* film of cubic TiW(100) [bcc (100)] on cubic KBr(100): ML-r2SCAN+rVV10 with HSE06 band edges (remark: this method failed a lab check) n-type barrier height 0.74 eV
* film of tetragonal Zr3Te(110) on cubic InAs(110): ML-r2SCAN+rVV10 with HSE06 band edges (remark: this method failed a lab check) n-type barrier height -0.32 eV
* film of hexagonal Mg(0001) on MgWO4(110) (C2/m): ML-r2SCAN+rVV10 with HSE06 band edges (remark: this method failed a lab check) n-type barrier height 0.72 eV
* film of hexagonal Lu(10-11) on tetragonal SnO2(110): ML-r2SCAN+rVV10 with HSE06 band edges (remark: this method failed a lab check) n-type barrier height -0.69 eV
* film of trigonal Ti2O(01-11) on trigonal Si3N4(10-10): ML-r2SCAN+rVV10 with HSE06 band edges (remark: this method failed a lab check) n-type barrier height 3.58 eV
* film of tetragonal MoSi2(001) on cubic BN(110): ML-r2SCAN+rVV10 with HSE06 band edges (remark: this method failed a lab check) n-type barrier height 2.85 eV
* film of cubic Ta(110) on monoclinic BiVO4(010): ML-r2SCAN+rVV10 with HSE06 band edges (remark: this method failed a lab check) n-type barrier height 0.30 eV
* film of tetragonal NbAs(103) on tetragonal MgF2(100): ML-r2SCAN+rVV10 with HSE06 band edges (remark: this method failed a lab check) n-type barrier height 3.03 eV
* film of tetragonal Mo5Si3(110) on tetragonal GeO2(100): ML-r2SCAN+rVV10 with HSE06 band edges (remark: this method failed a lab check) n-type barrier height 0.07 eV
* film of hexagonal Os(0001) on cubic LiF(100): ML-r2SCAN+rVV10 with HSE06 band edges (remark: this method failed a lab check) n-type barrier height 5.58 eV
* film of cubic ScAl3(110) on tetragonal Ba3In2O6(001): ML-r2SCAN+rVV10 with HSE06 band edges (remark: this method failed a lab check) n-type barrier height -0.40 eV
* film of cubic LaBi(100) on hexagonal SrAs(10-10): ML-r2SCAN+rVV10 with HSE06 band edges (remark: this method failed a lab check) n-type barrier height 0.07 eV
* film of hexagonal Co(0001) on cubic CeO2(111): ML-r2SCAN+rVV10 with HSE06 band edges (remark: this method failed a lab check) n-type barrier height 0.77 eV
* Fm-3m Ca(111) on R-3m YOF(0001): ML-r2SCAN+rVV10 with HSE06 band edges (remark: this method failed a lab check) n-type barrier height 0.97 eV
* P21/c MoO2(100) on P63mc AlN(0001)A: ML-r2SCAN+rVV10 with HSE06 band edges (remark: this method failed a lab check) n-type barrier height 2.97 eV
* film of hexagonal LaGa2(0001) on rhombohedral AlF3(0001): ML-r2SCAN+rVV10 with HSE06 band edges (remark: this method failed a lab check) n-type barrier height 2.29 eV
* film of cubic LuRh2(100) on trigonal Sm2O2S(0001): ML-r2SCAN+rVV10 with HSE06 band edges (remark: this method failed a lab check; 4f levels left out) n-type barrier height 1.23 eV
* film of hexagonal HfB2(0001) on tetragonal CdZnTe2(112) [zincblende (110)]: ML-r2SCAN+rVV10 with HSE06 band edges (remark: this method failed a lab check) n-type barrier height 0.21 eV
* I4/m Nb5Se4(110) on F-43m AlP(100): ML-r2SCAN+rVV10 with HSE06 band edges (remark: this method failed a lab check) n-type barrier height 0.82 eV
* Fm-3m Pd(100) on I-42d AgAlTe2(110): ML-r2SCAN+rVV10 with HSE06 band edges (remark: this method failed a lab check) n-type barrier height 1.08 eV
* film of cubic Au(100) on tetragonal BaTiO3(100): ML-r2SCAN+rVV10 with HSE06 band edges (remark: this method failed a lab check) n-type barrier height 0.33 eV
* R-3c Zr3O(0001) on 6H SiC(10-10): ML-r2SCAN+rVV10 with HSE06 band edges (remark: this method failed a lab check) n-type barrier height 1.34 eV
* Pm-3m RuAl(110) on Pna21 BiInO3(010), fit 2: ML-r2SCAN+rVV10 with HSE06 band edges (remark: this method failed a lab check) n-type barrier height 1.63 eV
* film of tetragonal TiAl3(001) on orthorhombic SrHfO3(001): ML-r2SCAN+rVV10 with HSE06 band edges (remark: this method failed a lab check) n-type barrier height 1.22 eV
* Pm-3m TiRe(110) on Pbam PbZrO3(001): ML-r2SCAN+rVV10 with HSE06 band edges (remark: this method failed a lab check) n-type barrier height 0.62 eV
* film of cubic ScNi2(111) on trigonal HfS2(0001): ML-r2SCAN+rVV10 with HSE06 band edges (remark: this method failed a lab check) n-type barrier height 0.21 eV
* Pa-3 PdSb2(111) on P63/mmc BN(0001), fit 2: ML-r2SCAN+rVV10 with HSE06 band edges (remark: this method failed a lab check) n-type barrier height 2.63 eV
* film of cubic Ir(111) on rhombohedral CrCl3(0001): ML-r2SCAN+rVV10 with HSE06 band edges (remark: this method failed a lab check) n-type barrier height 0.98 eV
* film of cubic YB6(110) on tetragonal InGaSb2(001) [zincblende (100)]: ML-r2SCAN+rVV10 with HSE06 band edges (remark: this method failed a lab check) n-type barrier height 0.13 eV
* P4/mmm TiAl(110) on R-3m Bi2Te3(0001): ML-r2SCAN+rVV10 with HSE06 band edges (remark: this method failed a lab check) n-type barrier height -0.73 eV
* Pbcn W2C(101) on P-43n Ag3PO4(100): ML-r2SCAN+rVV10 with HSE06 band edges (remark: this method failed a lab check) n-type barrier height 0.29 eV
* film of cubic TmMg(110) on tetragonal KAlF4(001): ML-r2SCAN+rVV10 with HSE06 band edges (remark: this method failed a lab check; 4f levels left out) n-type barrier height 4.10 eV